Surrogate-model predictions

ML-predicted r2SCAN+rVV10 predicts that ZrN(100) with a MgCu2(100) overlayer has a work of separation of 1.9 J/m². ML-predicted r2SCAN+rVV10 predicts that P63mc CdS(10-10) on Pnma SrY2O4(100) has a work of separation of 0.7 J/m². ML-predicted r2SCAN+rVV10 predicts that Cu3Al(001) with a MoSi2(001) overlayer has a work of separation of 2.9 J/m². ML-predicted r2SCAN+rVV10 gives ScSb(100) with a Pt6Si5(001) overlayer a work of separation of 2 J/m². ML-predicted r2SCAN+rVV10 gives Pnma Co2Si(001) on Fm-3m Al(110) a work of separation of 3.6 J/m². ML-predicted r2SCAN+rVV10 predicts that PtF4(100) with a Te2O5(10-1) overlayer has a work of separation of 1.4 J/m². ML-predicted r2SCAN+rVV10 gives LaInO3(001) with a CoGa(110) overlayer (remark: this method failed a lab check: work of separation) a work of separation of 1.7 J/m². ML-predicted r2SCAN+rVV10 predicts that Zr2InN(0001) with a TiSb2(110) overlayer has a work of separation of 3.5 J/m². ML-predicted r2SCAN+rVV10 gives TiAl(110) with a ZrRu(111) overlayer a work of separation of 4 J/m². ML-predicted r2SCAN+rVV10 predicts that RbSmO2(10-14) with a CoPt(001) overlayer (remark: this method failed a lab check: work of separation) has a work of separation of 1.2 J/m². ML-predicted r2SCAN+rVV10 gives cubic ZrO2(110) with a Ba3MgNb2O9(11-20) overlayer a work of separation of 1.4 J/m². ML-predicted r2SCAN+rVV10 gives Na3P(10-10) with a MoSe2(0001) overlayer a work of separation of 0.4 J/m².